Estimates, from a fitted model

Each compound, then its ML-estimated atomic volume [Å³]
Sn0.96Al0.04O2 (P42/mnm) = 11.73
Fe2(SO3)3 = 12.93
Sr3GeI2 = 38.0
Li2VPO6 = 11.02
AgCo0.47Mn1.53O4 = 11.08
MnP4C6SI (Pnma) = 22.6
Ge3Sb3Te2Se13 = 28.1
K2Zn3As4O14 = 14.32
Rb2Ge(TeS3)2 = 29.0
Rb2InSb3As3 = 32.8
Dy2Zn2GeO7 = 12.47
Sr4Ga2O7 = 15.06
CeV2 = 19.51
ZnB2F8 = 11.78
TaNi2Ge = 13.05
Sm1.9Bi0.1Ir2O7 = 12.41